# Output of a DFT surrogate for possibly hypothetical materials (not first-principles results)

Calculations on tetragonal Y2TiPt9 (P4/mmm) with ML-r2SCAN yield a resistivity × MFP, worst axis of 18.0 ×10⁻¹⁶ Ω m².

With ML-r2SCAN+rVV10, we obtain for Ba3Ag2SnTe2Se4 (C2/m) (at 300 K) an ω at 50% κph accumulation of 22.8 cm^-1.

With ML-r2SCAN with HSE06 band edges, we obtain for Ni on Ga's site in Ga2S3 (P61) (in the growth that favours it most) (remark: further charges may be stable) a formation energy at the VBM for charge state +1 of 1.08 eV.

Calculations on Cmcm HfGe2(001) with an Im-3m Li(110) overlayer, lattice match 3 with ML-r2SCAN+rVV10 yield a minimum atom–atom distance between film and substrate of 2.51 angstrom.